monoclinic Ca6Cu7Ag3P4O26 (P21, #4) by ML-r2SCAN meta-GGA → me* 4.7 mₑ
rhombohedral C6H12PN3S (R3m, #160) by ML-r2SCAN+rVV10 → me* 1.98 mₑ
rhombohedral TeTiF6 (R-3m, #166) by ML-r2SCAN+U → me* 2.8 mₑ
triclinic Cs2NaLuBr3F3 (P-1, #2) by ML-r2SCAN+rVV10 → me* 0.42 mₑ
triclinic C9H7FeO4 (P-1, #2) by ML-r2SCAN+rVV10 → me* 12.9 mₑ
LiIn2AgSn2Se8 (Cm) by ML-r2SCAN+rVV10 → me* 0.174 mₑ
monoclinic K6SrBr8 (C2, #5) by ML-r2SCAN+rVV10 → me* 0.40 mₑ
trigonal tristrontium diphosphide (Sr3P2) (P-3m1, #164) by ML-r2SCAN+rVV10 → me* 0.52 mₑ
NaVO3 (Pbcm) by ML-r2SCAN meta-GGA → me* 6.5 mₑ
rhombohedral Rb3Ce2AcTe6 (R3c, #161) by ML-r2SCAN+rVV10 → me* 36 mₑ
monoclinic CaAlNbO5 (C2/c, #15) by ML-r2SCAN meta-GGA → me* 1.46 mₑ
orthorhombic FeCoAg10O8 (Ama2, #40) by ML-r2SCAN+U → me* 0.76 mₑ
tetragonal V3Co3SnB3O18 (P-4, #81) by ML-r2SCAN meta-GGA → me* 11.5 mₑ
monoclinic BaLa2O4 (C2/m, #12) by ML-r2SCAN meta-GGA → me* 0.79 mₑ
orthorhombic CdZnInOF5 (Cmm2, #35) by ML-r2SCAN+rVV10 → me* 0.40 mₑ
Ba2Ca3Ce2SnP10 (Pnma) by ML-r2SCAN meta-GGA → me* 6.7 mₑ